Properties predicted by machine learning for real and hypothetical materials (not calculations):

At the ML-r²SCAN+rVV10 level, Sr4AlSb4(2 0 1) [P4_2/nmc] shows a specific surface energy of 0.6 J/m².
At the ML-r2SCAN level, SrCoB(0 0 1) [P4/nmm] shows a specific surface energy of 0.4 J/m².